Learned estimates of DFT results for materials that may not exist:

formula; space group; theory; bulk modulus [GPa]
TlYb15S16; Im-3m; ML-r2SCAN+rVV10; 71
Li2Ba4N; I41/amd; ML-r²SCAN; 12.0
Y6AuSb2; P-62m; ML-r2SCAN+rVV10; 68
rhombohedral Cu₅Se₆; No. 166; ML-r2SCAN+D4; 66